Machine-learning estimates, not calculations

[ML-predicted DFT-HSE06] zinc-blende aluminium arsenide (space group F-43m, no. 216), beryllium at the aluminum position adjacent to selenium at the arsenic position: binding energy (positive if they attract) (Be_Al(-1) + Se_As(+1) → Be_Al–Se_As(0)) = 0.6 eV